Output of a DFT surrogate for real and hypothetical materials.

1. triclinic Li6Y3In3Te8Se4 in P-1: ML-r²SCAN ε∞ (r2SCAN) 6.31
2. amorphous Sr0.6Si0.4O1.02N0.25 on 4H-SiC: ML-r2SCAN with hybrid band edges (remark: a learned potential made the glass; this method failed a lab check) conduction-band offset (Sr0.6Si0.4O1.02N0.25 minus 4H-SiC) 0.67 eV
3. tetragonal SrSnGePbS4 in I4_122, (110) facet, from the bulk band edges: ML-r²SCAN valence band maximum below the vacuum level 4.26 eV
4. monoclinic BaHgGeS4 in C2/m: ML-r2SCAN+rVV10 average electron effective mass 0.60 m_0
5. amorphous Si58Mg22Sr20 oxynitride with 34% N: ML-r²SCAN (remark: a learned potential made the glass) formation energy E_f -2.35 eV atom⁻¹
6. amorphous In56P23Al11Sn10 oxide: ML-r2SCAN+rVV10 (remark: a learned potential made the glass) modulus of elasticity in tension 94 GPa
7. hexagonal ScCrC2 in P6_3/mmc, (10-10) facet: ML-r²SCAN E_surf 1.97 J/m2
8. α-FeSi2–aluminum arsenide (110) interface: ML-r²SCAN energy per unit interface area 1.89 J/m2
9. YPd4Ni2 in Pnma, (101) surface: ML-r²SCAN E_vac − EF 4.30 eV
10. tetragonal Ba4YSbSe4 in I4/m: ML-r2SCAN+rVV10 G-modulus 25.1 GPa
11. monoclinic ZnSnAsP in Cc, temperature: 300 K: ML-r2SCAN+rVV10 κ_lat without phonon-isotope scattering 23.9 W/m-K
12. platinum (111) deposited on valentinite-structured antimony trioxide (100): ML-r2SCAN+rVV10 (remark: this method failed a lab check) interfacial cleavage energy 0.97 J/m2
13. monoclinic AlGa3N4 (010) [wurtzite (11-20)]/tetragonal Zr3GeO8 (001) heterointerface: ML-r2SCAN+rVV10 with HSE06 band edges valence-band offset (AlGa3N4 minus Zr3GeO8) 1.71 eV
14. Sr2Pt4Si2AsP in I-4m2: ML-r²SCAN formation energy per atom -0.95 eV atom⁻¹
15. trigonal AgScTe2 in P-3m1: ML-r2SCAN and r2SCAN+rVV10 low-frequency dielectric constant 24.8
16. tetragonal Ca2CdFeO3S in P4/nmm, (112) facet, from the bulk band edges: ML-HSE valence band maximum below the vacuum level 4.09 eV